crystal & space group & case & theory & surface energy [J/m²] \\
\hline
(1 1 1)-oriented Zn$_{11}$Rh$_{18}$B$_8$ surface & P4/mbm & - & ML-r2SCAN meta-GGA & 2.07 \\
(1 0 3)-oriented AgPdZrHf surface & P4mm & - & ML-r2SCAN meta-GGA & 1.78 \\
(0 1 0)-oriented Ta$_2$Mn$_2$YLi$_2$N$_6$H surface & Cm & - & ML-r2SCAN meta-GGA & 1.75 \\
In16SnGe7Se32 & I-4 & (101) surface & ML-r2SCAN meta-GGA & 0.20 \\
(3 1 0)-oriented ZnNa$_2$F$_4$ surface & Fd$\bar{3}$m & - & ML-r2SCAN meta-GGA & 0.57 \\
Sb3AsS6 & P21/m & (001) surface & ML-r2SCAN+rVV10 & 0.20 \\
(1 0 $\bar{1}$)-oriented PrPO$_3$ surface & P2$_1$/m & - & ML-r2SCAN meta-GGA & 0.61 \\
(1 1 0)-oriented ordered Hg$_{0.5}$Cd$_{0.5}$Te surface & Pmc2$_1$ & - & ML-r2SCAN meta-GGA & 0.16 \\
(0 1 0)-oriented Hf$_{14}$AgSiO$_{32}$ surface & P1 & - & ML-r2SCAN meta-GGA & 1.40 \\
(1 0 1)-oriented Al$_2$CdGeAs$_4$ surface & P$\bar{4}$2$_1$m & - & ML-r2SCAN+rVV10 & 0.89 \\
(1 0 1)-oriented ZnMg$_2$Li$_3$As$_3$ surface & I$\bar{4}$m2 & - & ML-r2SCAN meta-GGA & 0.62 \\
(1 3 0)-oriented Tl$_4$Mg$_7$Y$_3$ surface & Immm & - & ML-r2SCAN meta-GGA & 0.85 \\
(0001)-oriented VFe$_2$Ti surface & R$\bar{3}$m & - & ML-r2SCAN meta-GGA & 2.56 \\
(1 0 0)-oriented Au$_3$Pd$_4$ surface & Immm & - & ML-r2SCAN meta-GGA & 1.44 \\
(1 0 0)-oriented BiRb$_3$Te$_3$ surface & P2$_1$3 & - & ML-r2SCAN+rVV10 & 0.25 \\
(1 3 0)-oriented TiCa$_2$N surface & Cmmm & - & ML-r2SCAN meta-GGA & 0.75 \\
(2 1 1)-oriented CaCsF$_3$ surface & Pm$\bar{3}$m & - & ML-r2SCAN meta-GGA & 0.61 \\
(11$\bar{2}$0)-oriented Co$_3$Mn surface & P3m1 & - & ML-r2SCAN meta-GGA & 2.31 \\
Cs$_{3}$TaO$_{4}$ & Imm2 & (1 2 1) surface plane & ML-r2SCAN meta-GGA & 0.23 \\
GdCoGe & Pnma & (110) surface & ML-r2SCAN meta-GGA & 1.35 \\
Cr14MoO24 & P-1 & (1-12) surface & ML-r2SCAN+U & 1.64 \\
(1 0 2)-oriented Au$_2$Pd$_{27}$Ti$_4$Hf$_3$ surface & P4/mmm & - & ML-r2SCAN meta-GGA & 1.89 \\
(0 0 1)-oriented Ru$_3$Ge surface & P2$_1$/m & - & ML-r2SCAN meta-GGA & 1.65 \\
(0 1 0)-oriented GaZnZr$_{16}$ surface & Pnnm & - & ML-r2SCAN meta-GGA & 1.76 \\